Estimates, from a fitted model

# ML-estimated fundamental band gap [electron volts]; ML-estimated Debye θ [K]
Cd0.99Gd0.01As0.01Te0.99 1.50 158
Li3Pr2P3O9 6.22 432
SrEu2CuO5 2.02 356
Y4Se3O4 1.86 317
YbGdV2O8 3.56 403
Ca0.6Ba0.4TiO3 3.41 519
ZnAlGeH 1.12 354
RbBa5P5AuI6 1.53 162
CuSbPbSe0.96S2.04 1.08 199
Ca0.98Cd0.02I2 5.86 138
SrCa2BP3 1.64 327
Ba2GeTe4 1.07 143
I4/mmm Ca3Fe2O5Cl1.6I0.4 2.06 383
Ba2InSbO6 3.08 477
Ni0.05Ba0.95ReH9 3.27 274
ErAgTeSe4 1.09 173
RbNa0.96Ag0.04B4O7 4.37 404
Cd3Zn2S4Se 2.59 244
Sr7Cr2In3Sb3O22 2.99 443
Cu4TiTe4 0.85 234
C2/m SnI1.88Cu0.12 1.88 120
BaMnH9 2.61 346
cubic H3SnSi (Pm-3m, No. 221) 3.32 226
cubic Sn0.26Ca0.74Se (Fm-3m, No. 225) 1.74 270
V0.04Sc0.96O0.7H1.6 2.11 629
Lu0.8Ce0.2H3 1.89 398
Nd2Mn2O7 1.66 521
AgMnInS3 2.36 216
triclinic NaSiSe2 (P-1, No. 2) 2.64 201
Nd2MnNiO6 1.47 426
cubic GeMg2S3 (Fm-3m, No. 225) 2.74 428
SrLi2SiTe4 1.72 183